Machine-learning estimates.

When a (0 0 1) slab of Hf₇N₈ [No. 63] is calculated with ML-DFT (r2SCAN), the work function is 3.30 eV.

When selenium on the technetium site in SSeTc [No. 160] is calculated with ML-DD-RSH-CAM (remark: further charges may be stable), the transition level above valence band (0/-1) is 0.65 eV.